Estimates for ideal, clean interfaces

Formula  Theory  Remark  Work of separation [J/m²]
film of CaTi2O4(021) (Cmcm) on HfH2(112) (I4/mmm)  ML-predicted r²SCAN+rVV10  -  2.71
Pm-3m PdCu3(111) on Pmmn RuB2(100)  ML-predicted r²SCAN+rVV10  -  3.61
film of InGaN2(100) (Pmc21) [wurtzite (11-20)] on CuI(110) (F-43m)  ML-predicted r²SCAN+rVV10  -  0.82
film of K(110) (Im-3m) on Ti5Si3(10-11) (P63/mcm)  ML-predicted r²SCAN+rVV10  -  0.92
film of Ti5Al2C3(0001) (R-3m) on RbTmS2(0001) (R-3m)  ML-predicted r²SCAN+rVV10  this method failed a lab check: work of separation  0.35
film of Al(110) (Fm-3m) on MgSiAs2(101) (I-42d)  ML-predicted r²SCAN+rVV10  this method failed a lab check: work of separation  1.12
film of Co2MnGa(110) (Fm-3m) on InGaSb2(100) (P-4m2) [zincblende (110)]  ML-predicted r²SCAN+rVV10  this method failed a lab check: work of separation  1.76
film of TaN(11-20) (P-6m2) on CoSn(10-10) (P6/mmm)  ML-predicted r²SCAN+rVV10  -  3.32
film of IrGe(001) (Pnma) on Nb3Au(100) (Pm-3n)  ML-predicted r²SCAN+rVV10  -  3.96
film of Li(110) (Im-3m) on Hf(10-11) (P63/mmc)  ML-predicted r²SCAN+rVV10  -  1.81
film of SrMg(111) (Pm-3m) on Cd(0001) (P63/mmc)  ML-predicted r²SCAN+rVV10  -  1.36
film of AgGaS2(110) (I-42d) on SrCaSi(001) (Pnma)  ML-predicted r²SCAN+rVV10  -  1.65
Pm-3m ScRh3(100) on P63/mmc La(0001)  ML-predicted r²SCAN+rVV10  -  4.25
film of Hf2Si(001) (I4/mcm) on ThRh3(100) (Pm-3m)  ML-predicted r²SCAN+rVV10  -  6.54
film of LaSn3(110) (Pm-3m) on Tm(0001) (P63/mmc)  ML-predicted r²SCAN+rVV10  -  2.48
film of LiBr(110) (Fm-3m) on MgF2(100) (P42/mnm)  ML-predicted r²SCAN+rVV10  -  0.45